Estimated by a model fitted to DFT

1. cuprite (Cu2O), B on Cu's site next to interstitial Cr: ML-estimated HSE06 binding energy (positive if they attract) (B_Cu(0) + Cr_i(+1) → B_Cu–Cr_i(+1)) 0.95 eV
2. monoclinic HfO2, B_Hf-Sn_Hf complex: ML-estimated HSE06 pair binding energy for a Fermi level at mid-gap 0.27 eV
3. monoclinic ZrO2, Sc at a site normally held by Zr and Be occupying one Zr site on neighbouring sites: surrogate HSE06 neutral-state association energy 1.08 eV
4. Hf0.5Zr0.5O2 in hafnia's polar orthorhombic form, with Hf and Zr in alternate (001) planes, C on Zr's site next to Na on Zr's site: ML-HSE06 binding energy (positive if they attract) (C_Zr(0) + Na_Zr(-3) → C_Zr–Na_Zr(-3)) 0.94 eV
5. alpha-Ge, nearest-neighbour configuration of As substituting for Ge and a single N interstitial: ML-HSE06 binding energy at E_F = mid-gap 0.54 eV
6. 3C-GaP, Sc at a site normally held by Ga directly beside the Be_Ga substitutional defect: ML-HSE06 binding energy, neutral complex from neutral partners 0.05 eV
7. hafnon, HfSiO4, Si monovacancy as a nearest neighbour of La on the Hf sublattice: ML-estimated HSE06 pair binding energy (La_Hf(+1) + v_Si(0) → La_Hf–v_Si(+1)) 1.85 eV
8. wurtzite GaN, C_i-F_i complex: estimated HSE06 energy released by the reaction C_i(0) + F_i(-1) → C_i–F_i(-1) 0.94 eV